Neither calculated nor measured, every value below is a machine-learned model's estimate of what the named method would find. Some random noise has been added.

Entry for the Cr interstitial at the interface that Si(111) forms with NbAl$_{3}$ (remark: an idealized interface): surrogate r²SCAN segregation energy (best interface site versus semiconductor bulk, negative values favour pile-up) = -2.2 eV.
As for the Mg_Te substitutional defect as a nearest neighbour of one Si atom in place of a host Te atom in 1L MoTe$_{2}$, the complex binding energy (sum of the two neutral formation energies minus that of the neutral pair) with surrogate HSE comes out at 1.1 eV.
The surrogate r²SCAN data give the segregation energy (minimum dopant energy over interface sites minus its energy within the semiconductor) for the Se_Si substitutional defect at the boundary between SiGe(100) and a film of Ru (remark: an idealized interface) as about -1.56 eV.
For C at a site normally held by Si located at the Si(100)/Hf$_{3}$Si$_{2}$ boundary (remark: an idealized interface), we find the surrogate r²SCAN interface segregation energy to be -0.8 eV.
